## P4/nmm LaCuOS(001) with a C2/m Gd$_{3}$BiO$_{3}$(100) overlayer
ML-r2SCAN+rVV10 results
interface dipole Δ: -0.5 eV

## P2$_{1}$/c Ba$_{2}$Bi$_{2}$O$_{5}$(100) with a Pnma BaH$_{2}$(011) overlayer
ML-r2SCAN+rVV10 results
interface dipole Δ: -0.1 eV